# ML estimates for possibly hypothetical materials

| Compound | Symmetry | Functional | Result |
|---|---|---|---|
| monoclinic ScGa3O3 | C2/m | ML-r²SCAN | ωp 3.4 eV |
| monoclinic Ba4InGa5Si2 | P2/c | ML-r²SCAN | ωp 2.2 eV |
| orthorhombic Sr2IrAs3 | Fmmm | ML-r²SCAN+rVV10 | ωp 2.9 eV |
| monoclinic Ta4Mo2Sc3C3 | P21/c | ML-r²SCAN | ωp 2.5 eV |
| cubic TaRh2 | Fd-3m | ML-r²SCAN | r2SCAN plasma frequency 3.8 eV |
| tetragonal TiNi4Si2 | P42/mnm | ML-r²SCAN | ωp 3.0 eV |
| Y2MnTe7 | Cmcm | ML-r²SCAN+rVV10, from the Fermi surface | average Drude plasma frequency 4.9 eV |
| EuZnIn2Sn | I4mm | ML-r²SCAN | ωp 3.4 eV |
| hexagonal In3NiGa5 | P-62m | ML-r²SCAN | ωp 6.6 eV |
| tetragonal Mg2Pd | I4/mcm | ML-r²SCAN, from the Fermi surface | average Drude plasma frequency 5.9 eV |
| Y6In5Sn5Ru2 | P-62m | ML-r²SCAN | ωp 2.4 eV |
| tetragonal Pt2AgIn | P4/mmm | ML-r²SCAN | ωp 5.9 eV |